Estimates from a network trained on simulations for known or invented materials (not first-principles results)

With ML-HSE06, we obtain for ordered HoGe0.5Si0.5 [Amm2] (remark: 4f levels left out) a predicted E_g of 0.00 eV. With ML-r2SCAN+rVV10, we obtain for Li6Hf3I2Cl24 [Cm] a valence-band hole effective mass of 8.3 m_e. Calculations on Li3Ti4PdPt3In3Sn [R3m] (temperature: 300) with ML-r2SCAN+rVV10 yield an isotropic average of the lattice thermal conductivity tensor at 300 K without isotopic disorder (phonon Boltzmann equation, r2SCAN meta-GGA) of 5.7 W/mK. With ML-r²SCAN, we obtain for Ba18Pd2AuN6 [P4/mmm] an unscreened plasma frequency ω_p from the r²SCAN functional of 1.54 eV. With an ML model of a dielectric-dependent hybrid + SOC, we obtain for an AgTaO3/BiAlxSc1−xO3 (x = 0.25) heterostructure, strained to SrTiO3 (001) (remark: this method failed a lab check) a conduction band offset (BiAl0.25Sc0.75O3 relative to AgTaO3) of 0.37 eV. With ML-r2SCAN+rVV10, we obtain for ordered Mg0.2Cd0.8Se [I-4] a valence-band hole effective mass of 0.89 m_e. With ML-r2SCAN+rVV10, we obtain for SrThTlP2S9 [P-1] a valence-band hole effective mass of 2.23 m_e. With ML-HSE06, we obtain for Ni on Mg's site in BaMgBiF [P4/nmm] (remark: further charges may be stable) a (0/-) level relative to the valence band maximum of 0.64 eV. Calculations on the (111) face of rubidium hexabromotellurate(IV) [Fm-3m] (from the bulk band edges) with ML-r2SCAN+rVV10 yield an ionization potential (IP) of 6.10 eV. Calculations on amorphous Al45Mg34Si13Ti8 oxide with ML-r²SCAN (remark: a learned potential made the glass) yield an energy of formation of -3.03 eV/atom. Calculations on CdS(000-1) with a LaZn overlayer with ML-r2SCAN with HSE06 band edges (remark: this method failed a lab check) yield a φ_Bn of -0.10 eV. Calculations on Er3Si5 on AlGaN2(000-1) with ML-r2SCAN with HSE06 band edges (remark: this method failed a lab check; 4f levels left out) yield a φ_Bn of 1.17 eV. With ML-r²SCAN, we obtain for GaCo3In2 [P4/mmm] an incompressibility of 124 GPa. With ML-HSE06, we obtain for a vacant Ag site in Ba2AgAs [R-3m] (remark: further charges may be stable) a (0/-) level relative to the valence band maximum of 0.68 eV. Calculations on BaCa6SnCl16 [I4/mmm] with ML-HSE06 yield a predicted E_g of 4.97 eV. With ML-r²SCAN, we obtain for Mg5Pd4Ga [P4/mmm] a ħω_p of 6.43 eV.